Rough figures, taken from calculations and perturbed at random.

Note on bismuth ruthenate (111) (Fd-3m)/GST124 (0001) (R-3m) (remark: this method failed a lab check: a barrier's change between two metals on one substrate): barrier height Φ_Bn with approximate r²SCAN+rVV10 with HSE06 band edges is about -0.3 eV.
The predicted energy of an interstitial in bulk Si relative to the main interface site for H as an interstitial at the interface of Si on Si0.75Ge0.25(001) (1.66×10¹⁴ per cm²) (remark: the alloy is an ordered stand-in), using approximate HSE06 hybrid DFT, is 0.05 eV.
Approximate HSE06 hybrid DFT puts the metastable E_CBM - E(-/2-) for La on Hf's site next to interstitial H in HfSiO4 (I41/amd) at about 4.1 eV.
Approximate HSE06 hybrid DFT puts the E(2+/+) - E_VBM for a pair made of a hafnium-for-silicon substitution and a nitrogen-for-oxygen substitution in quartz (SiO2) (P3221, #154) at about 1.4 eV.
For Al0.25Ga0.75P/GaAs0.25P0.75, pseudomorphic on Al0.3125Ga0.6875P(001), we find the approximate HSE06 + SOC valence band offset of the first layer with respect to the second layer to be -0.35 eV.
Within the approximate r²SCAN+rVV10 with HSE06 band edges approximation, the valence band offset of the film with respect to the substrate for the Sr3As4 (010) (Fdd2)/molybdenum trioxide (100) (Pnma) heterojunction takes the value 2.74 eV.
Within approximate HSE06 hybrid DFT, the E_b (isolated defects minus complex) for neutral defects for a pair made of a fluorine-for-oxygen substitution and hydrogen at an interstitial site in InGaZnO4 (P2/m, #10, ordered arrangement of the alloy atoms) comes to about 0.23 eV.
The entry for the tungsten (111)–single-layer germanium monosulfide interface (remark: the sheet didn't stay whole) records the approximate r²SCAN+rVV10 work of adhesion W_adh for rigid separation as 4.7 J/m².
Question: For titanium trialuminide (101) (I4/mmm)/cadmium telluride (110) (F-43m) (remark: this method failed a lab check: a barrier's change between two metals on one substrate), what is the barrier height Φ_Bp in approximate r²SCAN+rVV10 with HSE06 band edges? Answer: 1.4 eV.
Checked the approximate r2SCAN meta-GGA 3D migration barrier for titanium hopping between interstitial positions in AlAs (q=+1, unpaired electrons: 3) and got 1.9 eV.
The approximate r²SCAN+rVV10 with HSE06 band edges prediction for the conduction band offset of the top layer with respect to the bottom layer of the 2D heterostructure gallium selenide/antimonene is about -0.01 eV.
For a pair made of a carbon-for-oxygen substitution and a tantalum-for-hafnium substitution in monoclinic HfO2 (P21/c, #14), approximate r2SCAN meta-GGA gives the metastable E(0/-) - E_VBM as 1.93 eV.
The predicted segregation energy relative to bulk silicon for the Si0.5Ge0.5/Si(001) heterostructure with an interfacial Ge or Si atom replaced by Bi (1.69 x 10^14 cm^-2) (remark: the alloy is an ordered stand-in), using approximate HSE06 hybrid DFT, is about -0.02 eV.
Density functional theory with approximate HSE06 + SOC puts the ΔSBH for electrons for B for Si in plane 1 (site 1, with 2 Ge and 2 Si as neighbours) at a contact of amorphous Ti0.33(Si,Ge)0.67 on Si0.5Ge0.5, sample 2 at about 0.27 eV.
The value we adopt for the approximate r²SCAN+rVV10 with HSE06 band edges conduction band offset of the top layer with respect to the bottom layer of Mo0.25W0.75S2 on SiH is about -0.9 eV.
